Approximate values: calculated results with some random noise added.

For a sulfur divacancy (VS–VS) in 2H-MoS$_2$, the E(d = 4.44 Å) − E(nearest pair) for q = 0 (lowest found) expected from approximate r²SCAN is 0.1 eV.
With the approximate r²SCAN functional, the E(d = 3.96 Å) − E(nearest pair) for q = -2 (lowest found) for the nitrogen-nitrogen pair (NO–NO) in corundum (Al$_2$O$_3$) works out to about -0.1 eV.
As for the silver-vacancy pair (AgZn–VZn) in zinc-blende ZnS (remark: Ag_Zn–v_Zn can rearrange into a lower defect), the E(d = 5.39 Å) − E(nearest pair) for q = -3 (lowest found) with approximate r²SCAN comes out at about -0.3 eV.
Applied to Ca on Ga's site next to N on O's site in β-Ga2O3 (C2/m), approximate r²SCAN gives the E(d = 3.64 Å) − E(nearest pair) for q = -2 (lowest found) as about -0.6 eV.
Here the E(d = 5.67 Å) − E(nearest pair) for q = +1 (lowest found) for Ga on As's site next to a vacancy of As in zinc-blende GaAs (F-43m) (remark: Ga_As–v_As can rearrange into a lower defect) is given by approximate r²SCAN as about 0.5 eV.
The approximate r²SCAN functional places the E(d = 2.52 Å) − E(nearest pair) for q = +1 (lowest found) for the boron-oxygen pair (BC–OC) in C (Fd-3m, no. 227) at about 1.7 eV.
In the case of Hf on Ga's site next to N on O's site in beta-Ga2O3 (C2/m), the E(d = 3.64 Å) − E(nearest pair) for q = 0 (lowest found) from approximate r²SCAN is -0.06 eV.
